Surrogate-model predictions

Crystal & Theory & Remark & Result \\
\hline
Pbam Ti₉Se₂(100)/R3̄m PtCoO₂(011̄2) & surrogate r2SCAN+rVV10 & - & separation work 4.7 J/m^2 \\
Fm3̄m Cs₂TeBr₆(111)/Fm3̄m Li₂S(111) & surrogate r2SCAN+rVV10 & - & separation work 0.25 J/m^2 \\
MnP-structured PtSi(011) covered by Sr(111) & surrogate r2SCAN+rVV10 & this method has passed no lab check, and failed one on pairs that react & ideal work of separation (W_sep) 2.4 J/m^2 \\
C2/m CoGe(001)/P6₃/mmc Ru(0001) & surrogate r2SCAN+rVV10 & - & separation work 3.74 J/m^2 \\
Imm2 Cu₂GeTe₃(010)/Pm3̄n Mo₃Ge(100) & surrogate r2SCAN+rVV10 & - & separation work 2.5 J/m^2 \\
P3₂21 SiO₂(101̄0)/R3̄m KYS₂(101̄4) & surrogate r2SCAN+rVV10 & - & separation work 1.25 J/m^2 \\
P4/mmm MnPt(001)/Im3̄m Ir₃Ge₇(100) & surrogate r2SCAN+rVV10 & - & separation work 3.05 J/m^2 \\
Fm-3m NdSe(100) on F-43m CdS(110) & surrogate r2SCAN+rVV10 & this method failed a lab check: work of separation & separation work 0.95 J/m^2 \\
P3₁12 V₆C₅(0001)/P6₃/mmc BaAgP(0001) & surrogate r2SCAN+rVV10 & this method failed a lab check: work of separation & separation work 1.03 J/m^2 \\
P6₃/mmc Ta₄AlC₃(0001)/Im3̄m Nb(111) & surrogate r2SCAN+rVV10 & - & separation work 4.12 J/m^2 \\
Pm3̄m ScPd₃(111)/Pm3̄m PaIr₃(110) & surrogate r2SCAN+rVV10 & - & separation work 3.87 J/m^2 \\
R3̄m NaInS₂(101̄4)/Fm3̄m MgS(100) & surrogate r2SCAN+rVV10 & - & separation work 0.34 J/m^2 \\